Source of all values: a machine-learned model estimating the named method's output, not calculations or measurements. Some random noise has been added.

Within ML-predicted r²SCAN, the interfacial segregation energy (energy at the preferred interface site, taking the semiconductor interior as zero) for an interstitial silver atom located at the Ge(001)/Ni₃Ge boundary (remark: an idealized interface) comes to -2.45 eV.
The ML-predicted r²SCAN result for the best-site segregation energy (interface minus semiconductor interior) of phosphorus on the Ge sublattice at the interface of Tl on Ge(111) (remark: an idealized interface) is -0.84 eV.
Our ML-predicted HSE06 estimate of the binding energy (positive if they attract) (between neutral defects) for a H interstitial defect adjacent to a substitutional Ti impurity at the Ga site (H_{i}–Ti_{Ga}) in gallium monoarsenide (GaAs) is about 1.1 eV.
ML-predicted r²SCAN segregation energy (minimum dopant energy over interface sites minus its energy within the semiconductor) for a single chlorine interstitial in the interfacial region of Hf₅Ge₃ (Mn5Si3 type)/SiGe(110) (remark: an idealized interface): -2.5 eV.
Based on ML-predicted HSE06, the binding energy (positive if they attract) (between neutral defects) for a H–Zr defect pair (H_Si–Zr_Si) in diamond cubic Si is estimated at about 2.77 eV.
